Wherever a method is named below, the value is a machine-learned estimate of what it would give, not a calculation or measurement. Some random noise has been added.

For the pair binding energy (energy of the isolated neutral defects minus that of the neutral pair) of tetragonal SrTiO3 containing one Ru atom in place of a host Ti atom and a single Na interstitial as nearest neighbours, ML-HSE06 yields 2.89 eV.
The trapping energy (energy released when the neutral cluster binds one more neutral interstitial) that ML-HSE06 assigns to an extra Ag atom between lattice sites added to a vacancy decorated with one N on adjacent substitutional sites in Si is 4.47 eV.
The binding energy (energy released when two neutral defects form a neutral pair) for an interstitial Au atom and the Br-on-As substitution side by side in InGaAs2 (P-4m2), according to ML-HSE06, is 1.0 eV.
The ML-r2SCAN functional places the interface segregation energy (referenced to the dopant inside the semiconductor, negative if the best interface site attracts it) for Hf on Ge(110) with a single N interstitial at the interface (remark: an idealized interface) at -3.0 eV.
Checked the ML-HSE06 defect binding energy (pair and separate parts all uncharged, positive means bound) for the Au interstitial adjacent to interstitial Zr in bulk 2H-MoS2 and got 0.5 eV.
ML-r2SCAN+rVV10 puts the work of separation (relaxed, with the impurity staying on whichever surface gives the lower energy) for a layer of Au(001) on a substrate of rock salt-type TiN(001) with 1/3 ML of F sandwiched between them (remark: this method has passed no lab check, and failed one on pairs that react) at 0.4 J/m2.
